ML-r2SCAN gives tetragonal LaGdO2Te (I4mm, #107) a strongest IR peak position of 313 1/cm.